Estimates, from a fitted model

The tabulated ML-estimated volume per atom V₀ of SrAsH5O5 is 11.2 Å^3.